Learned estimates of DFT results for real and hypothetical materials.

- amorphous S-Ge-Se (22 at.% Ge and 9 at.% Se, balance S): an ML model of a learned potential density 2.44 g/cm³
- amorphous Se-Te-Ge (17 at.% Te and 14 at.% Ge, balance Se): an ML model of a learned potential density 4.38 g/cm³
- amorphous Sb60Y40 oxynitride with 6% N: an ML model of a learned potential density 4.96 g/cm³
- amorphous Si9Sb11S70Se10: an ML model of a learned potential density 2.68 g/cm³
- amorphous AlSiON (26.3 at.% Al, 14.1 at.% Si, 43.5 at.% O and 16.1 at.% N): an ML model of a learned potential density 2.84 g/cm³
- amorphous La57Si35Al8 oxynitride with 31% N: an ML model of a learned potential density 5.11 g/cm³
- amorphous gallium strontium oxide (Ga0.61Sr0.39O1.305): an ML model of a learned potential density 4.26 g/cm³
- amorphous As50Sr40Ti10 oxide: an ML model of a learned potential density 4.13 g/cm³
- amorphous silicon aluminum tantalum lanthanum oxide (Si0.59Al0.25Ta0.11La0.05O1.905): an ML model of a learned potential density 3.07 g/cm³
- amorphous Si76Y19Ti5 oxynitride with 6% N: an ML model of a learned potential density 2.84 g/cm³
- amorphous magnesium silicon titanium oxide (Mg0.52Si0.36Ti0.12O1.48): an ML model of a learned potential density 2.85 g/cm³
- amorphous Se-Si (32 at.% Si, balance Se): an ML model of a learned potential density 3.03 g/cm³
- amorphous Sb3Te7: an ML model of a learned potential density 6.09 g/cm³
- amorphous GaSe5S4: an ML model of a learned potential density 3.41 g/cm³
- amorphous aluminum silicon scandium oxide (Al0.6Si0.24Sc0.16O1.62): an ML model of a learned potential density 2.87 g/cm³
- amorphous lanthanum silicon oxide (La0.72Si0.28O1.64): an ML model of a learned potential density 5.39 g/cm³